Neural-network predictions for known or invented materials.

At the ML-HSE06+SOC level, the interface of Zn0.6875Mg0.3125S with In0.4375Al0.5625As0.4375P0.5625, strained to GaAs (001) (remark: this method failed a lab check) shows a conduction band offset of In0.4375Al0.5625As0.4375P0.5625 with respect to Zn0.6875Mg0.3125S of 0.00 eV.

According to ML-HSE06+SOC, the interface of In0.4375Ga0.5625As0.5625P0.4375 with In0.3125Al0.125Ga0.5625P, strained to AlP (001) (remark: this method failed a lab check) has a conduction band offset of In0.3125Al0.125Ga0.5625P with respect to In0.4375Ga0.5625As0.5625P0.4375 of 0.20 eV.

At the ML-HSE06+SOC level, In0.25Al0.75N/Mg0.25Zn0.75O on GaN(10−10) (remark: this method failed a lab check) shows a conduction band offset of Mg0.25Zn0.75O with respect to In0.25Al0.75N of -0.11 eV.

According to ML-HSE06+SOC, the interface of In0.1875Ga0.8125As0.375P0.625 with In0.3125Al0.5Ga0.1875P, strained to In0.425Ga0.575As (001) (remark: this method failed a lab check) has a conduction band offset of In0.3125Al0.5Ga0.1875P with respect to In0.1875Ga0.8125As0.375P0.625 of 0.08 eV.

According to ML-HSE06+SOC, the interface of InAs with In0.1875Al0.8125As, strained to InAs (110) (remark: this method failed a lab check) has a conduction band offset of In0.1875Al0.8125As with respect to InAs of 0.79 eV.

According to ML-HSE06+SOC, the interface of Al0.875Ga0.125Sb with AlAs0.5P0.5, strained to InAs (110) (remark: this method failed a lab check) has a conduction band offset of AlAs0.5P0.5 with respect to Al0.875Ga0.125Sb of -0.76 eV.

According to ML-HSE06+SOC, the interface of In0.3125Ga0.6875As with ZnSe, strained to Ge (110) (remark: this method failed a lab check) has a conduction band offset of ZnSe with respect to In0.3125Ga0.6875As of 0.31 eV.

At the ML-HSE06+SOC level, the interface of AlAs0.8125P0.1875 with In0.5Al0.5P, strained to GaAs (001) (remark: this method failed a lab check) shows a conduction band offset of In0.5Al0.5P with respect to AlAs0.8125P0.1875 of 0.09 eV.

According to ML-HSE06+SOC, the interface of Si0.03125Ge0.96875 with In0.125Al0.75Ga0.125P0.8125Sb0.1875, strained to In0.1875Al0.1875Ga0.625As (110) (remark: this method failed a lab check) has a conduction band offset of In0.125Al0.75Ga0.125P0.8125Sb0.1875 with respect to Si0.03125Ge0.96875 of 0.22 eV.

According to ML-HSE06+SOC, MgSe0.8125Te0.1875/In0.25Al0.75P0.5Sb0.5 on GaSb(001) (remark: this method failed a lab check) has a conduction band offset of In0.25Al0.75P0.5Sb0.5 with respect to MgSe0.8125Te0.1875 of -0.27 eV.

At the ML-HSE06+SOC level, the interface of In0.9375Ga0.0625As with Al0.375Ga0.625Sb, strained to Zn0.125Cd0.875Se (001) (remark: this method failed a lab check) shows a conduction band offset of Al0.375Ga0.625Sb with respect to In0.9375Ga0.0625As of 1.26 eV.

At the ML-HSE06+SOC level, the interface of Al0.6875Ga0.3125As with Al0.0625Ga0.9375P, strained to GaAs (110) (remark: this method failed a lab check) shows a conduction band offset of Al0.0625Ga0.9375P with respect to Al0.6875Ga0.3125As of -0.14 eV.

According to ML-HSE06+SOC, the interface of In0.1875Ga0.8125P with GaAs0.5P0.5, strained to GaAs (001) (remark: this method failed a lab check) has a conduction band offset of GaAs0.5P0.5 with respect to In0.1875Ga0.8125P of 0.07 eV.

At the ML-HSE06+SOC level, InAs/Hg0.5625Zn0.4375S0.375Te0.625 on Al0.875Ga0.125Sb(001) (remark: this method failed a lab check) shows a conduction band offset of Hg0.5625Zn0.4375S0.375Te0.625 with respect to InAs of 0.27 eV.

At the ML-HSE06+SOC level, the interface of GaAs with In0.0625Al0.9375As0.5625P0.4375, strained to In0.125Al0.875P (110) (remark: this method failed a lab check) shows a conduction band offset of In0.0625Al0.9375As0.5625P0.4375 with respect to GaAs of -0.35 eV.

At the ML-HSE06+SOC level, the interface of In0.5Ga0.5As0.5P0.5 with Al0.5Ga0.5Sb, strained to In0.375Al0.625As (001) (remark: this method failed a lab check) shows a conduction band offset of Al0.5Ga0.5Sb with respect to In0.5Ga0.5As0.5P0.5 of 0.52 eV.

At the ML-HSE06+SOC level, the interface of In0.5Al0.5As0.4375P0.5625 with AlSb, strained to InP (001) (remark: this method failed a lab check) shows a conduction band offset of AlSb with respect to In0.5Al0.5As0.4375P0.5625 of 0.16 eV.

At the ML-HSE06+SOC level, the interface of In0.1875Ga0.8125As0.5625P0.4375 with AlAs, strained to Si0.25Ge0.75 (110) (remark: this method failed a lab check) shows a conduction band offset of AlAs with respect to In0.1875Ga0.8125As0.5625P0.4375 of -0.08 eV.

At the ML-HSE06+SOC level, CdS0.75Te0.25/Al0.75Ga0.25P0.3125Sb0.6875 on GaSb(110) (remark: this method failed a lab check) shows a conduction band offset of Al0.75Ga0.25P0.3125Sb0.6875 with respect to CdS0.75Te0.25 of 0.89 eV.

According to ML-HSE06+SOC, the interface of In0.375Al0.125Ga0.5As0.9375P0.0625 with AlAs0.4375Sb0.5625, strained to GaAs0.3125Sb0.6875 (110) (remark: this method failed a lab check) has a conduction band offset of AlAs0.4375Sb0.5625 with respect to In0.375Al0.125Ga0.5As0.9375P0.0625 of 0.94 eV.

According to ML-HSE06+SOC, the interface of InP with AlAs0.375Sb0.625, strained to In0.625Al0.375As (001) (remark: this method failed a lab check) has a conduction band offset of AlAs0.375Sb0.625 with respect to InP of 0.68 eV.

At the ML-HSE06+SOC level, the interface of CdS with Zn0.3125Cd0.6875Se, strained to ZnTe (001) (remark: this method failed a lab check) shows a conduction band offset of Zn0.3125Cd0.6875Se with respect to CdS of 0.03 eV.

According to ML-HSE06+SOC, In0.125Ga0.875As/AlAs on Al0.5Ga0.5As(001) (remark: this method failed a lab check) has a conduction band offset of AlAs with respect to In0.125Ga0.875As of 0.26 eV.

According to ML-HSE06+SOC, the interface of Ge with Hg0.3125Zn0.375Mg0.3125S0.6875Se0.3125, strained to Si0.1875Ge0.8125 (001) (remark: this method failed a lab check) has a conduction band offset of Hg0.3125Zn0.375Mg0.3125S0.6875Se0.3125 with respect to Ge of -0.38 eV.